{"formula": "K3Ce3ThSe8", "sg": "R-3m", "case": "potassium vacancy defect, in the growth that favours it most", "xc": "ML-r²SCAN+rVV10 with HSE06 band edges", "remark": "further charges may be stable", "defect formation energy E^f for a mid-gap Fermi level [eV]": 0.30}
{"formula": "AlTeF", "sg": "Pnma", "case": "Sb on Te's site", "xc": "an ML model of the study of a defect (r²SCAN+rVV10, against HSE06's band edges)", "remark": "further charges may be stable", "defect formation energy for a midgap Fermi level, minimized over the allowed atomic chemical potentials [eV]": 1.03}
{"formula": "Ag3Cu3P2S8", "sg": "P1", "case": "strontium substitutional on silver", "xc": "an ML model of the study of a defect (r²SCAN, against HSE06's band edges)", "remark": "further charges may be stable", "defect formation energy for a midgap Fermi level, minimized over the allowed atomic chemical potentials [eV]": 1.83}
{"formula": "BaGe2P2", "sg": "P42mc", "case": "Si on P's site, in the growth that favours it most", "xc": "ML-r²SCAN with HSE06 band edges", "remark": "further charges may be stable", "defect formation energy E^f for a mid-gap Fermi level [eV]": 1.84}